# Surrogate-model predictions (not first-principles results)

HfAgTh4 (space group #124) by ML-r2SCAN+rVV10 -> D(EF) 1.11 per eV per atom